Machine-learning estimates, not calculations

estimated r2SCAN+rVV10 gives P4/mmm FeNi(101) on P63/mmc Dy(0001) an ideal work of separation of 3.4 J/m^2.
estimated r2SCAN+rVV10 predicts that hexagonal ScB2(0001) on top of L12 ScRh3(110) has an ideal work of separation of 5.3 J/m^2.
estimated r2SCAN+rVV10 gives Ag(001) on a KCl(001) substrate (remark: this method failed a lab check: a work of adhesion's change between two substrates) an ideal work of separation of 0.4 J/m^2.
estimated r2SCAN+rVV10 predicts that cubic Laves phase ScNi2(110) on top of cubic MgPd(110) has an ideal work of separation of 3 J/m^2.
estimated r2SCAN+rVV10 gives cubic ScPt(111) on top of cubic Mg2Sn(111) (remark: this method failed a lab check: work of separation) an ideal work of separation of 2.2 J/m^2.
estimated r2SCAN+rVV10 gives Fm-3m TiC(100) on Fm-3m Ir(100) an ideal work of separation of 3.9 J/m^2.
estimated r2SCAN+rVV10 gives Nb(110) on a polar orthorhombic hafnia-structured ZrO2(110) substrate (remark: this method failed a lab check: a work of adhesion's change between two substrates) an ideal work of separation of 2.1 J/m^2.
estimated r2SCAN+rVV10 gives rhombohedral Ti5Al2C3(0001) on top of L12 VIr3(110) an ideal work of separation of 5.9 J/m^2.
estimated r2SCAN+rVV10 gives antifluorite Rh2P(111) on top of tetragonal CuGaSe2(101) (remark: this method failed a lab check: work of separation) an ideal work of separation of 1.3 J/m^2.
estimated r2SCAN+rVV10 predicts that monoclinic CuAl(10-1) on top of tetragonal WSi2(101) has an ideal work of separation of 2.9 J/m^2.
estimated r2SCAN+rVV10 predicts that Fm-3m Co2MnSn(100) on I-42d CdSnP2(110) (remark: this method failed a lab check: work of separation) has an ideal work of separation of 2.8 J/m^2.
estimated r2SCAN+rVV10 predicts that tetragonal Sr3SiO5(101) on top of hexagonal CdSe(10-10) has an ideal work of separation of 0.9 J/m^2.
estimated r2SCAN+rVV10 predicts that La(111) on a TiB(101) substrate (remark: this method has passed no lab check, and failed one on pairs that react) has an ideal work of separation of 2.9 J/m^2.
estimated r2SCAN+rVV10 gives Fdd2 Ag2O3(010) on F-43m ZnS(110) an ideal work of separation of 2.2 J/m^2.
estimated r2SCAN+rVV10 gives tetragonal Co2B(110) on top of β-Mo2N(101) an ideal work of separation of 5.2 J/m^2.
estimated r2SCAN+rVV10 predicts that α-Mg3Sb2(01-11) on top of rhombohedral RbErS2(0001) has an ideal work of separation of 0.2 J/m^2.
estimated r2SCAN+rVV10 predicts that rhombohedral ZnGeO3(0001) on top of α-SeO2(100) has an ideal work of separation of 0.4 J/m^2.
estimated r2SCAN+rVV10 gives monoclinic InTaO4(010) on top of tetragonal Ba2ZnN2(110) an ideal work of separation of 1.7 J/m^2.
estimated r2SCAN+rVV10 gives antiperovskite Na3OCl(110) on top of tetragonal CuGaS2(110) an ideal work of separation of 0.4 J/m^2.
estimated r2SCAN+rVV10 predicts that L12 ScRh3(111) on top of hexagonal Ti2GaC(0001) has an ideal work of separation of 5 J/m^2.
estimated r2SCAN+rVV10 gives Pm-3m SrHg(100) on P42/mnm V8N(100) an ideal work of separation of 2.6 J/m^2.
estimated r2SCAN+rVV10 predicts that cubic Pd3Sn(111) on top of cubic ZnGa2O4(111) (remark: this method failed a lab check: work of separation) has an ideal work of separation of 2.3 J/m^2.
estimated r2SCAN+rVV10 predicts that monoclinic Pd5B2(201) on top of cubic MgPd(100) has an ideal work of separation of 3 J/m^2.
estimated r2SCAN+rVV10 gives tetragonal InGaSb2(100) [zincblende (110)] on top of tetragonal BaSrTi2O6(100) [perovskite (110)] an ideal work of separation of 0.8 J/m^2.